formula  symmetry  functional  total IR intensity [km/mol]
Sr2ZrZnSe3S2  P21  ML-DFT (r2SCAN)  3675
CeSbS3  Pnma, no. 62  ML-r²SCAN+rVV10 and r²SCAN  3260
TmGeTe3  P-31m  ML-r²SCAN+rVV10 and r²SCAN  621
AuInS2  R-3m, no. 166  ML-DFT (r2SCAN)  868
LaCd4O(BO3)3  Cm, no. 8  ML-DFT (r2SCAN)  13879
Bi4SeS5  C2/m, no. 12  ML-r²SCAN+rVV10 and r²SCAN  9597
BaPt5O11  I-4m2, no. 119  ML-DFT (r2SCAN)  8004
hexagonal SrAl2O4  P6322, no. 182  ML-DFT (r2SCAN)  4189
Er4ZrSc8Cu2O23  C2/c, no. 15  ML-r²SCAN and HSE06  33541
Rb3V2Cl9  P63/mmc, no. 194  ML-r²SCAN+U+rVV10 and HSE06  1951
Hg2PbO3  R-3m  ML-DFT (r2SCAN)  3267
YGa3N4  Ia-3d, no. 230  ML-DFT (r2SCAN)  9258